Every entry in this file is a machine-learned estimate of what the listed functional would return, not a calculated or measured result. Some random noise has been added.

With surrogate HSE06, the full dissociation energy (cost of separating the cluster into a vacancy and individual dopants, all neutral) for the vacancy-dopant cluster BC3V in Si is about 2.2 eV.
For the pair dissociation energy (energy needed to split the neutral pair into isolated neutral defects) for one Au atom in place of a host Mo atom paired with Si substituting for S at nearest-neighbour distance in bulk 2H-MoS2, the surrogate HSE06 value is about 1.2 eV.
The work of separation for the interface between Pd(111) and tetragonal zirconia-type ZrO2(101) containing C at a dose of 4.4e14 cm^-2 (remark: not checked against measurements), according to surrogate r2SCAN, is about 0.8 J/m².
The surrogate r2SCAN+rVV10 prediction for the work of separation (relaxed separated slabs minus the joined interface, per unit area, with the impurity on its preferred side) of an overlayer of Co(0001) on N-ended δ-MoN-type MoN(11-20) with 7.2e14 B atoms per square centimetre at the buried interface (remark: this method has passed no lab check, and failed one on pairs that react) is 1.9 J/m2.
The value we adopt for the surrogate HSE06 neutral binding energy (referenced to the two isolated neutral defects, positive if pairing is favoured) of an extra Cu atom between lattice sites adjacent to the S_O substitutional defect in monoclinic HfO2 is about 0.8 eV.
The surrogate r2SCAN value of the dopant segregation energy for a single Te atom replacing Si at an interface site in the Mo/Si(110) stack (remark: an idealized interface) is about -1.92 eV.
We consider substitutional Be on the Mo site with one Ti atom adsorbed on the sheet as its nearest neighbour in monolayer MoS2 (remark: all defects neutral), for which the surrogate HSE06 defect-pair binding energy is 5.15 eV.
Surrogate HSE06 puts the binding energy (separated minus paired, all defects neutral) for a complex of Au on the Ga sublattice and N at a site normally held by As at nearest-neighbour separation in In0.5Ga0.5As, with In and Ga in alternate (001) planes (the real alloy is mostly random) at -0.19 eV.
As for a pair of adjacent defects in ZnSe (F-43m) comprising Cd at a site normally held by Zn and a single Ge atom replacing Zn, the pairing energy (isolated neutral defects minus neutral pair, positive if bound) with surrogate HSE06 comes out at 0.93 eV.
The surrogate r2SCAN prediction for the dopant segregation energy (best interface site relative to the semiconductor interior, negative if the interface is preferred) of the Au_i defect at the interface of NiSi2 on Ge(001) (remark: an idealized interface) is -2.20 eV.
Applied to the Cr interstitial in the first coordination shell of one Si atom in place of a host Al atom in α-Al2O3, surrogate HSE06 gives the complex binding energy (sum of the two neutral formation energies minus that of the neutral pair) as 0.8 eV.
Surrogate r2SCAN puts the interfacial segregation energy for one vanadium atom in an interstitial position located at the Si(001)/amorphous Al2Ti2O7 boundary (remark: an idealized interface; a learned potential made the glass) at about -0.43 eV.
With the surrogate HSE06 functional, the binding energy (separated minus paired, all defects neutral) for a single Zr atom replacing Al and substitutional W on the Al site side by side in α-Al2O3 works out to about 1.31 eV.
In the surrogate r2SCAN+rVV10 description of Sn(100) on B-ended ScB2(11-21) (aluminium diboride structure) with H impurities at 2.9e14 cm⁻² trapped beneath the film (remark: this method has passed no lab check, and failed one on pairs that react), the work of separation (relaxed, with the impurity staying on whichever surface gives the lower energy) is 1.59 J/m².
According to surrogate HSE06, the association energy (energy released on pairing, with all species neutral) for the Br_As substitutional defect with the N-on-As substitution as its nearest neighbour in GaAs equals about 0.9 eV.
The surrogate HSE06 prediction for the pair binding energy of the C-on-Si substitution adjacent to a single P atom replacing Ge in SiGe, ordered as zinc blende (the real alloy is random) (remark: all defects neutral) is about -0.1 eV.
